crystal, theory, remark, conduction band offset of the second layer with respect to the first layer [eV]
"In0.125Al0.3125Ga0.5625As/InP, (001) orientation, at the in-plane lattice constant of InAs0.0625P0.9375", ML-HSE06+SOC, this method failed a lab check, -0.1
"InAs0.0625P0.9375/In0.1875Al0.3125Ga0.5As0.8125P0.1875, (001) orientation, at the in-plane lattice constant of AlAs0.25Sb0.75", ML-HSE06+SOC, this method failed a lab check, 0.2
In0.1875Ga0.8125As0.6875Sb0.3125/Zn0.4375Cd0.5625Se on CdTe(001), ML-HSE06+SOC, this method failed a lab check, 0.3
"Si0.03125Ge0.96875/Al0.75Ga0.25P, (110) orientation, at the in-plane lattice constant of GaAs", ML-HSE06+SOC, this method failed a lab check, -0.1